Estimated by a model fitted to DFT

compound; method; remark; interfacial work of separation [J/m2]
P42/mnm MgF2(101) on Fm-3m Li3Sb(100); surrogate r2SCAN+rVV10; -; 0.7
hexagonal SrPd5(0001) grown on hexagonal K3Sb(0001); surrogate r2SCAN+rVV10; this method failed a lab check: work of separation; 1.3
CrSi2-type NbGe2(10-10) grown on tetragonal Zr2Ni(211); surrogate r2SCAN+rVV10; -; 3.8
hexagonal C(0001) grown on tetragonal K2MgH4(001); surrogate r2SCAN+rVV10; this method failed a lab check: work of separation; 0.4
tetragonal TaO2(110) grown on anti-ThCr2Si2-type La2BiO2(103); surrogate r2SCAN+rVV10; -; 1.4
cubic CoAl2O4(110) grown on orthorhombic Sb2Se3(100); surrogate r2SCAN+rVV10; -; 0.8
tetragonal LaCuOS(101) grown on hexagonal MnTe(10-12); surrogate r2SCAN+rVV10; -; 1.3
cubic FeNi3(111) grown on MAX-phase Ti2GaN(0001); surrogate r2SCAN+rVV10; -; 5.4
face-centered cubic Pd(110) grown on tetragonal Y2BiO2(001); surrogate r2SCAN+rVV10; -; 3.7
rhombohedral LaAlO3(10-14) grown on tetragonal CaMoO4(001); surrogate r2SCAN+rVV10; -; 1
Fm-3m Ca(100) on C2/m Al2O3(100); surrogate r2SCAN+rVV10; this method failed a lab check: work of separation; 0.5
ζ-Fe2N-type V2C(010) grown on trigonal Ti3O(0001); surrogate r2SCAN+rVV10; -; 5
cubic Ti2C(111) grown on hexagonal Ti(10-11); surrogate r2SCAN+rVV10; -; 5.2
body-centered cubic Ta(110) grown on orthorhombic AuSn4(110); surrogate r2SCAN+rVV10; -; 2.9
rock-salt NbN(100) grown on hexagonal TaB2(10-12); surrogate r2SCAN+rVV10; -; 4
rhombohedral Y2C(0001) grown on cubic Laves phase PrMg2(100); surrogate r2SCAN+rVV10; -; 1.7